Estimates from a network trained on simulations for real and hypothetical materials (not first-principles results):

formula; symmetry; system; theory; remark; result
Rb2HgMg2Te4; I222; -; ML-r2SCAN+rVV10; -; elastic shear modulus 10.4 GPa
In0.1875Al0.8125As0.4375Sb0.5625/ZnTe heterojunction, strained to InAs (001); -; -; ML-HSE06 with spin–orbit coupling; this method failed a lab check; band offset CBM(ZnTe) − CBM(In0.1875Al0.8125As0.4375Sb0.5625) 0.26 eV
VOF; Pmmn; (101) surface, from the bulk band edges; ML-r2SCAN+U+rVV10; -; valence band maximum below the vacuum level 5.50 eV
1L MoSSe (Se side down) in contact with Mo(100); -; -; ML-r2SCAN+rVV10 with HSE06 band edges; this method failed a lab check; n-type Schottky barrier 0.82 eV
LiVTeO6; Imma; (011) facet; ML-DFT (r2SCAN); -; valence band maximum below the vacuum level 7.04 eV
Tm2Nb2VPO13; Pnma; -; ML-DFT (r2SCAN); -; electron band mass 5.4 mₑ
film of TaPt2 on Ge(111); -; -; ML-DFT (r2SCAN); -; interface energy 0.76 J/m^2
Y6AsP2Se3; C2/m; -; ML-r2SCAN+rVV10; -; plasma frequency 4.11 eV
Y9IrPdO13; C2/m; -; ML-DFT (r2SCAN); -; estimated bandgap 0.44 eV
AlP0.4375Sb0.5625/In0.3125Al0.6875As on InP(001); -; -; ML-HSE06 with spin–orbit coupling; this method failed a lab check; band offset VBM(AlP0.4375Sb0.5625) − VBM(In0.3125Al0.6875As) 0.25 eV
CsRbH2Cl4; I422; at 300 kelvin; ML-r2SCAN+rVV10; -; κ_lat without phonon-isotope scattering 0.64 W/(m K)
Y2MgGe4O12; P-1; at 300 kelvin; ML-DFT (r2SCAN); -; κ_lat without phonon-isotope scattering 3.8 W/(m K)
film of fluorite CaF2(110) on hexagonal MoTe2(0001); -; -; ML-r2SCAN+rVV10 with HSE06 band edges; -; band offset VBM(CaF2) − VBM(MoTe2) -3.89 eV
amorphous Al2Ba2O5 on 3C-SiC; -; -; ML-r2SCAN with hybrid band edges; "a learned potential made the glass; this method failed a lab check"; conduction band offset (barrier for electrons) 2.71 eV
Cr6SnMo7Ru2F48; R-3; -; ML-r2SCAN+U; -; hole effective mass mp* 24.2 mₑ
film of Ti3Ir on diamond(100); -; -; ML-r2SCAN with HSE06 band edges; this method failed a lab check; n-type Schottky barrier 3.74 eV
TiBr bilayer; -; -; ML-r2SCAN+rVV10; this method failed a lab check; separation work 0.251 J/m^2
Al8BC6N; P3m1; V_B^0, at the B-rich extreme; ML-DFT (r2SCAN); -; defect formation energy 3.55 eV
Y2ZrSe5; Pnma; Zr_Se; ML-hybrid DFT (HSE06); further charges may be stable; (0/−) level relative to the valence band maximum 1.44 eV
La2S3; R-3c; temperature: 300; ML-DFT (r2SCAN); -; average LTC at room temperature excluding isotope scattering, from r2SCAN Boltzmann transport calculations 3.5 W/(m K)
Ta17.5Al7.9Si4.1Ti2.2O68.3 glass; -; -; ML-r2SCAN with HSE06's shift; "a learned potential made the glass; this method failed a lab check"; estimated Eg (Tauc) 4.64 eV
W22.38Zr10.85Al0.68O18.5N47.58 glass; -; -; ML-r2SCAN+rVV10; a learned potential made the glass; E-modulus 137 GPa
LuBeGe; P-6m2; (11-21) facet; ML-DFT (r2SCAN); -; DFT-r2SCAN adsorption energy of atomic chlorine -2.87 eV
Sc3Sb2Te; P-3m1; -; ML-r2SCAN+rVV10; without LO-TO splitting; highest optical phonon frequency at Γ 243 1/cm